Estimates, from a fitted model

# ML-estimated temperature of fusion [K]; ML-estimated average volume per atom [Å³]
ScAgSe$_{2}$ (Pna2$_{1}$, orthorhombic) = 1340 22.3
H30Se2O21 = 381 9.23
Al$_{6}$La = 1408 20.4
Zr2P = 2411 18.69
LiBSeO (Pnma) = 798 16.87
Rb$_{27}$Lu$_{4}$O$_{7}$ = 672 51.7
YCo = 1379 20.0
SnBrN = 973 21.5